# Predictions of a model fitted to DFT for possibly hypothetical materials (not simulated directly)

Calculations on tetragonal Be2 Pd1 Si1 Y1 [I4mm, #107] with ML-DFT-r2SCAN yield an ε″ (interband, 1.5 eV) of 20.2.
With ML-DFT-r2SCAN, we obtain for Y2InMn3 [P63/mmc] an ε″ (interband, 1.5 eV) of 23.7.
With ML-DFT-r2SCAN, we obtain for orthorhombic Ge1 Ni1 Y2 [Amm2, #38] an ε″ (interband, 1.5 eV) of 21.6.
With ML-DFT-r2SCAN, we obtain for orthorhombic Hf5 In6 Pd1 [Cmmm, #65] an ε″ (interband, 1.5 eV) of 25.7.
With ML-DFT-r2SCAN, we obtain for Sr2Ag7SbAs2Au3 [I4/mmm] an ε″ (interband, 1.5 eV) of 15.0.
With ML-DFT-r2SCAN, we obtain for monoclinic C3 Fe3 Re3 W4 [P2/m, #10] an ε″ (interband, 1.5 eV) of 34.1.
Calculations on hexagonal Dy1 Re2 [P63/mmc, #194] with ML-DFT-r2SCAN yield an ε″ (interband, 1.5 eV) of 40.5.
With ML-DFT-r2SCAN, we obtain for orthorhombic Au2 Ga1 Sn1 Sr1 [Pmmm, #47] an ε″ (interband, 1.5 eV) of 23.5.